Surrogate-model predictions

crystal; functional; remark; W_sep [J/m²]
film of PbBr2 (001) (Pnma) on OsAs2 (010) (Pnnm); surrogate r2SCAN+rVV10; -; 0.6
film of TiB2 (10-11) (P6/mmm) on Mg (10-11) (P63/mmc); surrogate r2SCAN+rVV10; -; 2.2
film of B6P (10-11) (R-3m) on FeSi (110) (P213); surrogate r2SCAN+rVV10; -; 3.7
film of V3Sb (110) (Pm-3n) on CaCrO4 (101) (I41/amd); surrogate r2SCAN+rVV10; this method failed a lab check: work of separation; 2.9
film of Pr2O2Se (0001) (P-3m1) on CdS (10-10) (P63mc); surrogate r2SCAN+rVV10; -; 0.9
6H SiC(0001)B on Pnnm FeAs2(001); surrogate r2SCAN+rVV10; -; 3.1
film of MgAg (100) (Pm-3m) on Hf3Si2 (100) (P4/mbm); surrogate r2SCAN+rVV10; -; 2.8
film of Er (0001) (P63/mmc) on NiAs (10-11) (P63/mmc); surrogate r2SCAN+rVV10; -; 3.9